| compound | space group | method | hole mass [m_e] |
|---|---|---|---|
| triclinic Cs8Li4Tl4Br3Cl21 | P-1 | ML-r2SCAN+rVV10 | 4.2 |
| rhombohedral Fr2KMo3F12 | R-3m | ML-r2SCAN+U | 5.5 |
| orthorhombic ordered BaTe0.25Se0.75 | Pmmm | ML-r2SCAN+rVV10 | 0.74 |
| Mg2AgInS4 | C2221 | ML-r²SCAN | 1.64 |
| trigonal La3Al2RhO9 | P-3m1 | ML-r²SCAN | 3.5 |
| tetragonal Be2H2Se | I-42d | ML-r²SCAN | 0.98 |
| SrPb2US6 | I-42d | ML-r2SCAN+rVV10 | 1.21 |
| monoclinic Hg2Zn3(SeO3)6 | P2_1/c | ML-r2SCAN+U | 9.3 |